barium gadolinium chromium oxide (Ba2GdCrO6) (space group P6_3/mmc, no. 194)
functional: ML-r2SCAN+U
bulk modulus: 121 GPa

vanadium zinc silicide (V2ZnSi3) (space group P4/mmm, no. 123)
functional: ML-r2SCAN
volume per atom: 13.1 Å³ per atom